Crystal  Theory  Remark  Predicted Tauc-plot optical bandgap [eV]
amorphous Si73Ga27 oxide  ML-r2SCAN with HSE06's shift  a learned potential made the glass; this method failed a lab check  5.20